These calculated values have been blurred a little, so none is exact

Within approximate HSE06, Zr_Hf–Lu_Hf in monoclinic HfO2 (space group P21/c, No. 14) is found to have a (+/0) charge transition level above the VBM of 0.45 eV.